VAgCl3 (P63/mmc) | ML-r2SCAN+U+rVV10 (remark: without LO-TO splitting) | highest optical phonon frequency at Γ: 315 cm-1
SnSc3(20-21) slab (P63/mmc) | ML-r2SCAN | WF: 3.57 eV
Sc7SbW4C16 (P-1), (010) surface | ML-r2SCAN | E_surf: 1.38 J/m^2
amorphous Sb-S-Ge-Si-Ga (28 at.% S, 14 at.% Ge, 8 at.% Si and 6 at.% Ga, balance Sb) | ML-HSE06 (remark: a learned potential made the glass) | predicted E_gap (excl. tail states): 1.54 eV
Cs3Rb3B5Pd3C8 (Pc) | ML-r2SCAN | predicted band gap Eg: 0.00 eV
PbAs2O4 (P21/c), F on O's site | ML-r2SCAN with HSE06 band edges (remark: further charges may be stable) | (+1/0) level relative to the valence band maximum: 2.69 eV
SnMgN2 (I-42d), hydrogen interstitial | ML-DD-RSH-CAM (remark: further charges may be stable) | (+1/0) level relative to the valence band maximum: 2.55 eV
Y2C3(100)/tetragonal BaTiO3(100) interface, coincidence cell 3 | ML-r2SCAN+rVV10 (remark: this method failed a lab check) | work of separation (WoS): 2.29 J/m^2